{"compound": "IPrS", "space_group": "No. 186", "method": "ML-r2SCAN+rVV10 and r2SCAN", "maximum piezoelectric energy-harvesting figure of merit (FOM) [GPa]": 0.25}
{"compound": "FeNi4Pd4Rh3Ti4", "space_group": "No. 160", "method": "ML-r2SCAN", "highest plasma frequency ωp in any direction [eV]": 2.89}
{"compound": "Na3Pr2(BO3)3", "space_group": "Amm2", "method": "ML-r2SCAN", "optical refractive index": 1.73}
{"compound": "Mn2NZn", "space_group": "No. 63", "method": "ML-r2SCAN", "speed of sound (transverse waves) [km s⁻¹]": 3.54}
{"compound": "BeBiO6Ta", "space_group": "No. 163", "method": "ML-r2SCAN shifted to the HSE06 gap", "refractive-index anisotropy at 589 nm": 0.098}
{"compound": "GeMnNi6Si3Y", "space_group": "No. 8", "method": "ML-r2SCAN", "largest local moment [Bohr magnetons]": 3.60}
{"compound": "La2ZnS4", "space_group": "Pnma", "method": "ML-r2SCAN", "energy separation ΔE to the next valence band [eV]": 0.000}
{"compound": "ordered Hf0.5Zr0.5Cu", "space_group": "No. 123", "method": "ML-r2SCAN", "crystal density [g/cm³]": 9.6}